Output of a DFT surrogate for real and hypothetical materials (not calculations):

1. 4H-SiC covered by P0.9Zr0.1O2.45: ML-r2SCAN with hybrid band edges (remark: a learned potential made the glass; this method failed a lab check) electron barrier height 4.36 eV
2. 4H-SiC covered by Ti0.9Si0.1O2: ML-r2SCAN with hybrid band edges (remark: a learned potential made the glass; this method failed a lab check) electron barrier height -0.23 eV
3. GaN covered by Sn0.8La0.2O1.9: ML-r2SCAN with hybrid band edges (remark: a learned potential made the glass; this method failed a lab check) electron barrier height -0.73 eV
4. amorphous Ca0.6Sr0.4O1 on InGaSb2: ML-r2SCAN with hybrid band edges (remark: a learned potential made the glass; this method failed a lab check) electron barrier height 2.18 eV
5. GaN covered by Lu0.7Ti0.3O1.2N0.3: ML-r2SCAN with hybrid band edges (remark: a learned potential made the glass; this method failed a lab check) electron barrier height 0.99 eV
6. ML MoS2 covered by Zr0.8Ba0.2O1.8: ML-r2SCAN with hybrid band edges (remark: a learned potential made the glass; this method failed a lab check) electron barrier height 2.80 eV
7. amorphous B0.8Ba0.2O1.02N0.25 on 4H-SiC: ML-r2SCAN with hybrid band edges (remark: a learned potential made the glass; this method failed a lab check) electron barrier height 2.19 eV
8. amorphous Nb0.9Sm0.1O2.4 on GaN: ML-r2SCAN with hybrid band edges (remark: a learned potential made the glass; this method failed a lab check; 4f levels left out) electron barrier height 0.87 eV
9. Si3Ge covered by Sc0.9Zr0.1O1.55: ML-r2SCAN with hybrid band edges (remark: a learned potential made the glass; this method failed a lab check) electron barrier height 1.80 eV
10. 4H-SiC covered by La0.8Tm0.2O1.5: ML-r2SCAN with hybrid band edges (remark: a learned potential made the glass; this method failed a lab check; 4f levels left out) electron barrier height 0.05 eV
11. ML MoTe2 covered by Sc0.8Ho0.2O1.09N0.27: ML-r2SCAN with hybrid band edges (remark: a learned potential made the glass; this method failed a lab check; 4f levels left out) electron barrier height 2.29 eV
12. Si covered by Al0.6Ga0.4O1.5: ML-r2SCAN with hybrid band edges (remark: a learned potential made the glass; this method failed a lab check) electron barrier height 0.46 eV